Estimates for ideal, clean interfaces

{"formula": "Sr2NI(0001)/Lu2Ti2O7(110) junction", "xc": "ML-estimated r²SCAN+rVV10", "interface separation energy [J/m²]": 0.2}
{"formula": "Ti3B4(001)/BaAgSb(10-12) junction", "xc": "ML-estimated r²SCAN+rVV10", "remark": "this method failed a lab check: work of separation", "interface separation energy [J/m²]": 1.57}
{"formula": "Ti5Si3(0001)/Ag(111) junction", "xc": "ML-estimated r²SCAN+rVV10", "interface separation energy [J/m²]": 2.35}
{"formula": "Cu(110)/Ag2F(01-11) junction", "xc": "ML-estimated r²SCAN+rVV10", "interface separation energy [J/m²]": 1.97}
{"formula": "Y3Ge5(001)/LaOS(201) junction", "xc": "ML-estimated r²SCAN+rVV10", "remark": "this method failed a lab check: work of separation", "interface separation energy [J/m²]": 1.92}
{"formula": "hexagonal YSi2(10-10)/TiGe2(111) junction", "xc": "ML-estimated r²SCAN+rVV10", "interface separation energy [J/m²]": 1.76}
{"formula": "Ni3Si(111)/NiSi2(111) junction", "xc": "ML-estimated r²SCAN+rVV10", "interface separation energy [J/m²]": 3.28}
{"formula": "Pnma TiSi(210) on Fm-3m Pd(100)", "xc": "ML-estimated r²SCAN+rVV10", "interface separation energy [J/m²]": 4.23}